ML-hybrid DFT (HSE06) predicts that CuH16C12Se8O2 (P-1, no. 2) has an estimated E_gap of 1.08 eV.

ML-hybrid DFT (HSE06) gives CaAg2TiF8 (P2/m) an estimated E_gap of 3.34 eV.

ML-DD-RSH-CAM with spin-orbit coupling gives IrLu3O6 (R-3, no. 148) an estimated E_gap of 4.92 eV.

ML-hybrid DFT (HSE06) predicts that SrAs3F15 (P212121, no. 19) has an estimated E_gap of 7.37 eV.

an ML model of an optimally tuned hybrid with spin-orbit coupling predicts that Cd2P2O7 (C2/m) has an estimated E_gap of 6.43 eV.

ML-hybrid DFT (HSE06) gives Ra3As4O13 (Cmmm, no. 65) an estimated E_gap of 3.87 eV.

an ML model of an optimally tuned hybrid with spin-orbit coupling predicts that V4Ba2KSi2N11 (P4bm, no. 100) has an estimated E_gap of 2.14 eV.

ML-HSE06+D3 gives W3O8(SeO4) (P21) an estimated E_gap of 3.09 eV.

ML-GW (G0W0 from r²SCAN) predicts that Te9W3Se4O32 (P-1, no. 2) has an estimated E_gap of 4.28 eV.

an ML model of an optimally tuned hybrid with spin-orbit coupling gives Pb2GeS4 (P21/c, no. 14) an estimated E_gap of 2.74 eV.

ML-HSEsol predicts that Ti2Ca3O7 (Cmc21, no. 36) has an estimated E_gap of 4.11 eV.

ML-hybrid DFT (HSE06) gives InV2N (P63/mmc, no. 194) an estimated E_gap of 0.00 eV.

ML-hybrid DFT (HSE06) predicts that Nb2LaO6Cl (Pnma, no. 62) has an estimated E_gap of 3.98 eV.

ML-hybrid DFT (HSE06) predicts that Sb2OF8 (P2/c, no. 13) has an estimated E_gap of 4.74 eV.

ML-hybrid DFT (HSE06) gives C10H12N2O2 (P-1, no. 2) an estimated E_gap of 3.77 eV.

ML-hybrid DFT (HSE06) predicts that Rb7Al2TlAgCl15 (I-42d) has an estimated E_gap of 4.97 eV.